Machine-learning estimates, not calculations

Q: What does ML-HSE06 give for a nearest-neighbor pair of lutetium on the hafnium site and lanthanum in place of one zirconium atom in Hf0.5Zr0.5O2 in hafnia's polar orthorhombic form, with Hf and Zr in alternate (001) planes?
A: The binding energy of the neutral pair is 0.78 eV.

Task: estimate the ML-predicted HSE06 result for interstitial Sc in charge state +3 in InP [F-43m] (zinc-blende).
Answer: diffusion barrier 1.66 eV

Task: estimate the ML-HSE06 result for Nb on Hf's site next to interstitial H in hafnon, HfSiO4.
Answer: complex binding energy, Nb_Hf(0) + H_i(-1) → Nb_Hf–H_i(-1) 0.7 eV

Q: What does ML-HSE06 give for a nearest-neighbor pair of a P atom occupying an Al site and Mn substituting for Al in wurtzite AlN?
A: The energy gain upon Mn_Al(-1) + P_Al(0) → Mn_Al–P_Al(-1) is 0.5 eV.

Q: What does ML-HSE06 give for phosphorus on the nitrogen site paired with a copper interstitial in hexagonal GaN?
A: The binding energy of the pair in charge state +1 is 0.31 eV.

Task: estimate the surrogate HSE06 result for one Co atom in an interstitial position adjacent to Te occupying one O site in α-quartz GeO2 [P3121] (remark: shallow levels aren't counted).
Answer: +2/+1 charge-state transition energy above the VBM 2.31 eV

Q: What does ML-predicted r2SCAN give for C interstitial in charge state +4 in ZrSiO4 (zircon-type)?
A: The rate-limiting migration barrier is 1.96 eV.

Q: What does ML-predicted HSE06 give for P on the O sublattice in the first coordination shell of the K interstitial in bixbyite In2O3 (remark: shallow levels aren't counted)?
A: The ε(+5/+4) measured down from the conduction band edge is 1.9 eV.

Q: What does ML-estimated HSE06 give for a nearest-neighbor pair of an In atom occupying a Ge site and I in place of one Ge atom in germanium?
A: The neutral binding energy is 1.68 eV.

Q: What does ML-estimated HSE06 give for the Cl_O-I_O pair in rutile TiO2?
A: The energy lowering upon pairing, Cl_O(+3) + I_O(+3) → Cl_O–I_O(+6) is -0.11 eV.

Q: What does ML-estimated HSE06 give for an extra, interstitial F atom beside substitutional Fe on the Al sublattice in alpha-Al2O3 [R-3c]?
A: The binding energy of the +1 complex is 0.59 eV.

Q: What does ML-HSE06 give for Ti on Hf's site next to interstitial Na in baddeleyite-type HfO2 (remark: shallow levels aren't counted)?
A: The 0/-1 thermodynamic level (from VBM) is 4.94 eV.